Estimates from a network trained on simulations for materials that may not exist

* EuSnF7 (P21), (10-2) surface, from the bulk band edges: ML-HSE06 ionization potential 10.96 eV
* Ga3FeP4 (I-42m), interstitial P: ML-r²SCAN with HSE06 band edges (remark: further charges may be stable) transition level above valence band (0/-1) 1.08 eV
* lithium nickel zinc arsenide (Li3Ni2ZnAs3) (Amm2): ML-r²SCAN+rVV10 shear modulus 39.4 GPa
* LuGdO3 (P21/m): ML-r²SCAN+U electron effective mass 0.58 m_e
* La2OBi2(116) slab (I4/mmm): ML-PBEsol work function 3.40 eV
* PrHS (P63/mmc): ML-r2SCAN electronic permittivity by r2SCAN 6.71
* palladium hydride/aluminum nitride (0001) interface: ML-r²SCAN with HSE06 band edges (remark: this method failed a lab check) electron barrier 3.12 eV
* intermetallic ZrCu4Al(110) slab (F-43m): ML-r2SCAN surface energy 1.72 J/m2